Neural-network predictions for possibly hypothetical materials (not calculations).

Crystal	Symmetry	Case	Theory	Remark	Result
SrCu4	I4/mmm	(100) surface	ML-DFT (PBEsol)	-	WF 3.4 eV
tetragonal NiCuAs7P	P-4m2	(112)-oriented surface	an ML model of the study of adsorption in HSE06+D4 (starting from r2SCAN's structures)	-	E_ads(O) from HSE06+D4 0.8 eV
Au3BiS4	I-42m	(111) surface	ML-RPBE	-	surface energy per unit area 0.0 J/m²
Cu3Mg8SbO12	P-31m	-	ML-r2SCANh	-	optical dielectric constant 3.7
Ca(111)/rock salt-type KBr(001)	-	-	ML-r2SCAN+rVV10	this method failed a lab check	separation work 0.2 J/m²
SrCa5Sb3As	P3m1	-	ML-r2SCAN+rVV10	-	estimated bandgap 1.3 eV
Pd(110) contact to 1L Bi2Te3	-	-	ML-r2SCAN+rVV10	-	work of adhesion W_adh for rigid separation 2.6 J/m²
orthorhombic YCaSrBaSb8	Cmmm	-	ML-r2SCAN+rVV10	-	estimated bandgap 0.0 eV
KTa0.75Nb0.25O3/BaSnO3 heterojunction (substrate: BaSnO3(001))	-	-	an ML model of a dielectric-dependent hybrid + spin-orbit coupling	this method failed a lab check	conduction band discontinuity ΔEc (positive if higher in BaSnO3) -0.6 eV
monoclinic TaCa2N3	C2/c	(001)-oriented surface, from the bulk band edges	ML-r2SCAN meta-GGA	-	IP 4.5 eV
rhombohedral AlAuS2	R-3m	Al vacancy migration, ion charge: 1, path: the easiest	ML-r2SCAN on a learned potential's paths	-	migration energy barrier 1.6 eV
monolayer HfSe2 on Td-WTe2	-	-	ML-r2SCAN+rVV10 with HSE06 band edges	this method failed a lab check	Schottky barrier to the conduction band 0.2 eV
orthorhombic Fe2Y7Se2	Imm2	(100)-oriented surface	ML-r2SCAN meta-GGA	-	WF 3.0 eV
Fm-3m SrF2(110) on Fdd2 Sr3As4(110)	-	-	ML-r2SCAN+rVV10 with HSE06 band edges	-	valence band discontinuity ΔEv (positive if higher in SrF2) -5.9 eV
glassy Al/La-doped SiO2 (10 cation % Al and 7 cation % La)	-	-	ML-r2SCAN+rVV10	a learned potential made the glass	density (d) 2.6 g/cm3
Ba3BiHf2O9	P-3m1	-	ML-HSE06 hybrid DFT	-	estimated bandgap 0.0 eV
monoclinic Mg10O7N2	Pm	(120)-oriented surface	ML-r2SCAN meta-GGA	-	IP 3.7 eV
Sb4NiMn3O12	P-1	(11-2) surface	ML-r2SCAN meta-GGA	-	surface energy per unit area 0.5 J/m²
GaNb in contact with a-HfSiO4, interfacial oxygen 2 nm⁻²	-	-	ML-r2SCAN meta-GGA	a learned potential made the glass; this method failed a lab check	effective work function (EWF) 4.7 eV
rhombohedral InSbTe2S	R3m	300 K	ML-r2SCAN+rVV10	-	monoisotopic lattice thermal conductivity 1.2 W/m-K
IrF3	R-3c	Tm on Ir's site, in the growth that favours it most	ML-r2SCAN with HSE06 band edges	further charges may be stable	E_form (EF at midgap) 0.8 eV
monoclinic NdBaSe2F	Cm	-	ML-r2SCAN+rVV10	without LO-TO splitting	highest phonon wavenumber at q = 0 (without LO–TO splitting) 307 cm-1
monoclinic ordered Hg0.5Zn0.5Te	Cm	Te interstitial	ML-r2SCAN+rVV10 with HSE06 band edges	further charges may be stable	(+/0) defect level above the top of the valence band 0.2 eV
orthorhombic MoZn3O6	Pnma	-	ML-r2SCAN meta-GGA	-	ΔEf -1.8 eV/atom
NdHf2F11	Ibam	-	ML-r2SCAN meta-GGA	-	high-frequency dielectric constant ε∞ (r2SCAN) 2.3
Ca2Nb2O7	P-1	O vacancy	ML-r2SCAN with HSE06 band edges	further charges may be stable	(+/0) defect level above the top of the valence band 4.1 eV
Ag2GeS3(100) (Cmc2_1)/Sb2Te3(0001) (R-3m), coincidence cell 2	-	-	ML-r2SCAN+rVV10 with HSE06 band edges	-	valence band discontinuity ΔEv (positive if higher in Ag2GeS3) -1.1 eV
rhombohedral NpNa6O6	R-3	-	ML-r2SCANh	-	low-frequency dielectric constant 8
spodumene (AlLiSi2O6)	-	substitutional Ga on the Si site	ML-r2SCAN with HSE06 band edges	further charges may be stable	(0/-) defect level above the top of the valence band 1.7 eV
YCu5 on SiGe(110)	-	-	ML-r2SCAN with HSE06 band edges	this method failed a lab check	Schottky barrier to the conduction band 0.6 eV
hexagonal Mo4Hf9S	P6_3/mmc	(10-10)-oriented surface	ML-RPBE	-	hydrogen adsorption energy calculated with the RPBE functional -1.0 eV
glassy Ti-Al-Si-O (cation ratio Ti:Al:Si = 66:17:17)	-	-	ML-r2SCAN+rVV10	a learned potential made the glass	density (d) 3.5 g/cm3